ML-r2SCAN gives crystalline W3Os on amorphous Al2O3 with 2 O/nm² between them (remark: a learned potential made the glass) a work per unit area to separate the interface without relaxation of 2.2 J m⁻².
ML-r2SCAN gives BaIn on amorphous HfO2 (remark: a learned potential made the glass) a work per unit area to separate the interface without relaxation of 2.0 J m⁻².
ML-r2SCAN predicts that amorphous ZrO2 with a largely disordered La3Hf overlayer (remark: a learned potential made the glass) has a work per unit area to separate the interface without relaxation of 4.4 J m⁻².
ML-r2SCAN gives amorphous HfO2 with an Y3Be overlayer (remark: a learned potential made the glass) a work per unit area to separate the interface without relaxation of 3.9 J m⁻².